Surrogate-model predictions

| Crystal | Space group | Case | Functional | Diffusion barrier [eV] |
|---|---|---|---|---|
| HfO2 | Pca21 | In_Hf bound to a nearest-neighbour Hf vacancy [-5], polar orthorhombic | ML-r2SCAN | 2.43 |